These calculated values have been blurred a little, so none is exact.

For reference, the approximate r2SCAN+rVV10 with HSE06 band edges conduction-band edge of the top layer above that of the bottom layer for monolayer BiITe stacked on monolayer ZrSSe is about 0.27 eV.
Modelling monolayer SiH stacked on monolayer Cu2WS4 with approximate r2SCAN+rVV10 with HSE06 band edges, one finds that the conduction-band edge of the top layer above that of the bottom layer is 0.88 eV.
Here the conduction-band edge of the top layer above that of the bottom layer for PtSeS on WTe2 (remark: unreliable, as it has next to no gap) is given by approximate r2SCAN+rVV10 with HSE06 band edges as -0.67 eV.
Result for WSeTe on PtTeSe (remark: unreliable, as it has next to no gap), approximate r2SCAN+rVV10 with HSE06 band edges level, conduction-band edge of the top layer above that of the bottom layer: about 1.39 eV.
Density functional theory with approximate r2SCAN+rVV10 with HSE06 band edges puts the conduction-band edge of the top layer above that of the bottom layer for WTeSe on ZrS2 at about 0.71 eV.
When GaTe on HfNCl is treated with approximate r2SCAN+rVV10 with HSE06 band edges, the conduction-band edge of the top layer above that of the bottom layer is 1.09 eV.
Our approximate r2SCAN+rVV10 with HSE06 band edges estimate of the conduction-band edge of the top layer above that of the bottom layer for monolayer WSeS stacked on monolayer Mo0.75W0.25S2 is 0.13 eV.
Modelling CaFI on ZrNI with approximate r2SCAN+rVV10 with HSE06 band edges, one finds that the conduction-band edge of the top layer above that of the bottom layer is about 2.40 eV.
With approximate r2SCAN+rVV10 with HSE06 band edges, the conduction-band edge of the top layer above that of the bottom layer for monolayer BiOCl stacked on monolayer PbI2 is -0.09 eV.
